Estimates, from a fitted model

# ML-estimated band gap [eV]; ML-estimated formation energy [eV/atom]; ML-estimated highest phonon frequency [wavenumbers]; ML-estimated polycrystalline bulk modulus [GPa]
Bi3I13Li6S: 1.53, -0.85, 303, 15.7
AlAs0.03P0.97: 2.42, -0.81, 452, 89
S4SbYb: 1.49, -0.98, 390, 41.9
K2Na3GeAs3: 1.22, -0.54, 287, 23.9
Sn2YbS1.4Se0.6I3: 1.33, -0.97, 279, 24.0
K1.8Cs0.2O: 2.67, -1.28, 266, 31.1
KO12S2Ta3: 4.01, -2.39, 1146, 59
Cu2KO7P2: 2.69, -2.03, 1163, 44.7
Cu2ZnSn0.68Ge0.32S4 [I-4, #82]: 1.63, -0.59, 370, 75
Pb0.95Bi0.05O: 2.25, -1.13, 460, 30.5
GeSe1.6S0.4: 2.36, -0.37, 379, 18.2
Gd4S4Se4Ti: 0.55, -1.99, 341, 69
Ce5RbS8: 1.99, -2.38, 302, 61
Cd0.3Zn0.7Se: 2.29, -0.81, 224, 60
KS4SiTb: 3.54, -1.66, 538, 28.9
Cu0.98Sc0.02O: 1.45, -0.84, 574, 126
GaCl0.94Re0.06O: 4.01, -1.85, 770, 29.1
Ba0.08Pb0.92Se: 0.36, -0.61, 56.5, 50
EuSe4SnSr: 1.81, -1.53, 231, 34.0
AlLu4SbTe9: 0.60, -1.08, 249, 42.6
OSeZr: 2.30, -2.68, 537, 125
Sc1.5Y0.5Si2O7: 6.47, -3.54, 1093, 169
CrP0.6As0.4S4: 1.38, -0.52, 599, 27.6
CuSNCF0.02Cl0.02 [R3m]: 3.86, 0.14, 2212, 39.3
ErGaO4Zn: 4.26, -2.77, 687, 158
In8Se5.3Te9.7: 1.14, -0.38, 208, 25.4
Ag2Se3Si [Pnma, #62]: 1.87, -0.34, 460, 45.9
BGaInSb3: 0.48, 0.01, 545, 67
Ge3In2La6O9S9: 2.99, -2.33, 673, 80
CsYbO2: 4.24, -2.93, 508, 78
CsTi0.2W1.8O6: 3.28, -2.34, 1031, 76
Rb9Bi13S23.85O0.15: 1.28, -0.70, 301, 31.0